Rb₂ZnO₂ (rubidium zinc oxide) in Ibam, (211) facet / ML-r2SCAN / surface energy σ: 0.41 J m-2
Ca₆HgO₈ (calcium mercury oxide) in Fm3̄m, Hᵢ / ML-HSE06 (remark: further charges may be stable) / (+/0) defect level above the top of the valence band: 1.79 eV
Sc-Cr-Ag compound Sc₂CrAg in Fm3̄m / ML-r2SCAN / G: 34.4 GPa
HfTe₂/HfS₂ monolayer contact / ML-r²SCAN+rVV10 / unrelaxed W_sep: 0.22 J m-2